formula & symmetry & case & method & site-exchange energy for two neighboring atoms [eV] \\
\hline
C$_{6}$ON$_{2}$S$_{4}$F & Cmc2$_{1}$ & F_C + C_F antisite pair, charge: 0 & ML-r²SCAN+rVV10 & 2.14 \\
ScYCSe & P$\bar{6}$m2 & Se_C + C_Se antisite pair, charge: 0 & ML-r2SCAN meta-GGA & 2.78 \\
Al$_{2}$TeO$_{6}$ & P321 & Al_Te + Te_Al antisite pair, charge: 0 & ML-r2SCAN meta-GGA & 2.99 \\
Li7BiTe2 & I4/mmm & Li and Bi on each other's sites, charge: 0 & ML-r²SCAN+rVV10 & 3.80 \\
Ca3Sn2O7 & Cmc21 & Ca and Sn on each other's sites, charge: 0 & ML-r2SCAN meta-GGA & 2.07 \\
Ti$_{6}$Au$_{2}$N$_{5}$ & R$\bar{3}$m & Ti_Au + Au_Ti antisite pair, charge: 0 & ML-r2SCAN meta-GGA & 3.51 \\
MoHgTe$_{2}$ & P6$_{3}$/mmc & Te_Mo + Mo_Te antisite pair, charge: 0 & ML-r2SCAN meta-GGA & 5.07 \\
MgSeO$_{4}$·2H$_{2}$O & I$\bar{4}$3d & Mg_H + H_Mg antisite pair, charge: 0 & ML-r2SCAN meta-GGA & 1.81 \\
Y$_{4}$TiSc & F$\bar{4}$3m & Sc_Ti + Ti_Sc antisite pair, charge: 0 & ML-r2SCAN meta-GGA & 0.06 \\
Sc$_{4}$GeS$_{3}$ & Cmmm & Ge_S + S_Ge antisite pair, charge: 0 & ML-r2SCAN meta-GGA & 0.41 \\
GaMg$_{2}$Ge & P2$_{1}$/m & Mg_Ga + Ga_Mg antisite pair, charge: 0 & ML-r2SCAN meta-GGA & 0.83 \\
Rh$_{4}$Bi$_{2}$O$_{9}$ & Pbam & Rh_Bi + Bi_Rh antisite pair, charge: 0 & ML-r2SCAN meta-GGA & 3.01 \\
Fe$_{4}$VTi & F$\bar{4}$3m & V–Fe antisite pair, charge: 0 & ML-r2SCAN meta-GGA & 0.04 \\
Sn$_{7}$Pd$_{3}$ & Im$\bar{3}$m & Sn_Pd + Pd_Sn antisite pair, charge: 0 & ML-r2SCAN meta-GGA & 1.63 \\
CaRu2Sn2 & I4/mmm & Sn and Ru on each other's sites, charge: 0 & ML-r2SCAN meta-GGA & 2.45 \\
SnBaO$_{3}$ & R$\bar{3}$ & Ba_Sn + Sn_Ba antisite pair, charge: 0 & ML-r2SCAN meta-GGA & 4.43 \\